Formula, Symmetry, Method, Remark, Result
LaMg4Zn4Ga8Rh6, Cmmm, ML-r2SCAN+rVV10, -, bulk elastic modulus 115 GPa
PdIr2AsS2, R3m, ML-DFT-r2SCAN, -, modulus of rigidity 53 GPa
YPd3Zn4(114), Immm, ML-DFT-r2SCAN, -, surface energy per unit area 1.22 J/m²
"Al0.5625In0.4375As/Hg0.0625Zn0.9375Se0.375Te0.625 heterostructure, coherently strained to (001)-oriented InP", -, ML-HSE06+SOC, this method failed a lab check, band offset VBM(In0.4375Al0.5625As) − VBM(Hg0.0625Zn0.9375Se0.375Te0.625) -0.13 eV